BiGaO<sub>3</sub>/LaAl<sub>0.25</sub>Sc<sub>0.75</sub>O<sub>3</sub> heterojunction, coherently strained to (001)-oriented SrTiO<sub>3</sub> by an ML model of a dielectric-dependent hybrid + SOC (remark: this method failed a lab check) => barrier height for holes going from the first layer to the second layer 0.94 eV
Ba<sub>3</sub>LaN<sub>5</sub>W (P2<sub>1</sub>) by ML-DFT (r2SCAN) => estimated band-gap energy 1.81 eV
V3Rh on SiGe(110) by ML-r²SCAN with HSE06 band edges (remark: this method failed a lab check) => Schottky barrier Φ<sub>n</sub> 0.70 eV
Fm-3m Pt(110) on Fm-3m SrTe(100) by ML-r²SCAN+rVV10 with HSE06 band edges (remark: this method failed a lab check) => Schottky barrier Φ<sub>n</sub> 1.01 eV
Cr2Si3Ni28Mo2Pt (P3m1) by ML-DFT (r2SCAN) => estimated band-gap energy 0.00 eV
Ag<sub>2</sub>Co<sub>2</sub>O<sub>6</sub>Pt (C2/m) by ML-hybrid DFT (HSE06) => estimated band-gap energy 2.78 eV
glassy W<sub>57</sub>Co<sub>40</sub>H<sub>3</sub> (density 2.418 g/cm³) by ML-DFT (r2SCAN) (remark: a learned potential made the glass) => ε(0) 17.7
Ta<sub>0.7</sub>Ti<sub>0.3</sub>O<sub>2.35</sub> in contact with 4H-SiC by ML-r²SCAN with hybrid band edges (remark: a learned potential made the glass; this method failed a lab check) => conduction band offset (insulator relative to the semiconductor) 0.11 eV
Si<sub>0.6875</sub>Ge<sub>0.28125</sub>Sn<sub>0.03125</sub>/GaAs heterojunction, coherently strained to (001)-oriented In<sub>0.375</sub>Ga<sub>0.625</sub>P by ML-HSE06 + SOC (remark: this method failed a lab check) => barrier height for electrons going from the first layer to the second layer 0.34 eV
single-layer Sb<sub>2</sub>Te<sub>3</sub>/Mg(0001) interface by ML-r²SCAN+rVV10 => unrelaxed work of adhesion 0.75 J/m2
Nd$_2$Co(SO$_4$)$_2$(TeO$_3$)$_2$ (P$\bar{1}$, no. 2), (010) facet, from the bulk band edges by ML-hybrid DFT (HSE06) (remark: 4f levels left out) => ionisation energy 7.27 eV
AgF<sub>6</sub>GaRb<sub>2</sub> (P2<sub>1</sub>/c) by ML-DFT (r2SCAN) => heat of formation -2.68 eV atom⁻¹
NaNi<sub>5</sub>Te<sub>8</sub> (F-43m) by ML-DFT (r2SCAN) => heat of formation -0.25 eV atom⁻¹
Cu<sub>2</sub>MgO<sub>12</sub>Si<sub>4</sub> (P-1) by ML-DFT (r2SCAN) (remark: without LO-TO splitting) => highest Γ-point phonon frequency 1127 1/cm
Os<sub>2</sub>Zn<sub>13</sub> (P-1) by ML-DFT (r2SCAN) => estimated band-gap energy 0.00 eV
GaGd<sub>3</sub>O<sub>6</sub> (Cmc2<sub>1</sub>) by ML-r²SCANh => estimated band-gap energy 5.12 eV